# ML estimates for real and hypothetical materials (not first-principles results)

| Compound | Theory | Valence-band edge of the film above that of the substrate [eV] |
|---|---|---|
| Bi2Te3(0001) on top of SiC2N4(100) | ML-r²SCAN+rVV10 with HSE06 band edges | 1.63 |